# ML estimates for real and hypothetical materials (not simulated directly)

Ag2 Ge1 S4 Zn1 (I-4), Al_Zn | ML-HSE06 (remark: further charges may be stable) | charge-state transition level (+/0) referenced to the VBM 2.1 eV